Machine-learning estimates, not calculations

ScPt₃(111) (Pm3̄m) covered by CoSi(111) (P2₁3) was studied in ML-predicted r²SCAN+rVV10, where its work of separation W_sep equals 3.7 J/m^2. Within ML-predicted r²SCAN+rVV10, GdNbO₄(110) (C2/c) covered by YCu₅(101̄0) (P6/mmm) (remark: this method failed a lab check: work of separation) is found to have a work of separation W_sep of 1.5 J/m^2.